{"compound": "Na3BAs2", "space_group": "C2/c", "method": "ML-r²SCAN+rVV10", "phonon contribution to the Helmholtz free energy (T = 1000 K) [meV per atom]": -398}
{"compound": "SrYRhPd", "space_group": "R3, rhombohedral", "method": "ML-r2SCAN meta-GGA", "ε1 at 633 nm": -3}
{"compound": "LiYF4(101) with a Mo(110) overlayer", "method": "ML-r²SCAN+rVV10", "equilibrium interface separation deq [Å]": 2.1}
{"compound": "Cmcm ZrGe2(001) on R-3m Bi2GeTe4(0001)", "method": "ML-r²SCAN+rVV10 with HSE06 band edges", "remark": "this method failed a lab check", "Schottky barrier Φp [eV]": 0.8}
{"compound": "PbFeF5", "space_group": "P212121, orthorhombic", "method": "ML-r²SCAN+U", "d ln μ/d ln V of the magnetic moment μ": 0.0}
{"compound": "BaSr(CO3)2", "space_group": "P321, trigonal", "system": "O self-interstitial, in the growth regime where the defect forms most readily", "method": "ML-r²SCAN with HSE06 band edges", "remark": "further charges may be stable", "formation energy in the 0 charge state with the Fermi level at the valence band maximum [eV]": 2.7}
{"compound": "SrCo2TeO7", "space_group": "C2/m, monoclinic", "method": "ML-r2SCAN meta-GGA", "paramagnetic Curie–Weiss temperature [K]": -53}
{"compound": "Mn3Sn2GeO9", "space_group": "C2/c", "method": "ML-r²SCAN+U shifted to the HSE06 gap", "Δn(λ → ∞)": 0.026}
{"compound": "Zr4GaPSe4S4", "space_group": "C2/m, monoclinic", "method": "ML-r²SCAN+rVV10", "color coordinate L*": 66}
{"compound": "Y3Bi5O8I4Cl4", "space_group": "Cmm2, orthorhombic", "method": "ML-r²SCAN+rVV10", "ρ [g/cm³]": 6.6}
{"compound": "GaZr2MoAs5", "space_group": "P1, triclinic", "method": "ML-r2SCAN meta-GGA", "average volume per atom [A^3/atom]": 20}
{"compound": "Hg5Sc2F12", "space_group": "C2/m, monoclinic", "method": "ML-r²SCAN shifted to the HSE06 gap", "α at 589 nm (direct transitions only) [per μm]": 0}